Values estimated by a neural network for materials that may not exist (not calculations).

Crystal; Functional; Remark; Formation energy [eV atom⁻¹]
amorphous Si₀.₅₁La₀.₃₈Al₀.₁₁Ox; ML-DFT (r2SCAN); a learned potential made the glass; -3.3
amorphous Sb93Rh7 oxynitride with 33% N; ML-DFT (r2SCAN); a learned potential made the glass; -1.1
amorphous SiTeTiOx (Si:Te:Ti = 74:13:13); ML-DFT (r2SCAN); a learned potential made the glass; -2.8
amorphous Ge–As–Sb–Se (26 at.% Ge, 23 at.% As, 7 at.% Sb and 44 at.% Se); ML-r2SCAN+D3; a learned potential made the glass; -0.1
amorphous Si63La37 oxide; ML-DFT (r2SCAN); a learned potential made the glass; -3.2
amorphous As–Sb–Se–S (47 at.% As, 15 at.% Sb, 34 at.% Se and 4 at.% S); ML-r2SCAN+D3; a learned potential made the glass; 0.0
amorphous Ge33As8Te59; ML-r2SCAN+D3; a learned potential made the glass; 0.1
amorphous S63Mg37 oxide; ML-DFT (r2SCAN); a learned potential made the glass; -2.4
amorphous magnesium silicon oxynitride (Mg₀.₇₃Si₀.₂₇O₁.₀₈₉N₀.₁₂₁); ML-DFT (r2SCAN); a learned potential made the glass; -2.7
amorphous Ga–Ge–As–Se (65 at.% Ga, 9 at.% Ge, 7 at.% As and 19 at.% Se); ML-r2SCAN+D3; a learned potential made the glass; -0.3
amorphous Ge22Se37Te41; ML-r2SCAN+D3; a learned potential made the glass; 0.0
amorphous SiSrOx (Si:Sr = 80:20); ML-DFT (r2SCAN); a learned potential made the glass; -3.0
amorphous SiScOx (Si:Sc = 90:10); ML-DFT (r2SCAN); a learned potential made the glass; -3.0
amorphous silicon lanthanum yttrium titanium oxynitride (Si₀.₆La₀.₂₄Y₀.₁Ti₀.₀₆O₀.₉₉₃N₀.₅₅₈); ML-DFT (r2SCAN); a learned potential made the glass; -2.5
amorphous Be–Si–Sb–S (25 at.% Be, 30 at.% Si, 15 at.% Sb and 30 at.% S); ML-r2SCAN+D3; a learned potential made the glass; -0.6
amorphous Ge–As–Te–Se (10 at.% Ge, 52 at.% As, 22 at.% Te and 16 at.% Se); ML-r2SCAN+D3; a learned potential made the glass; 0.1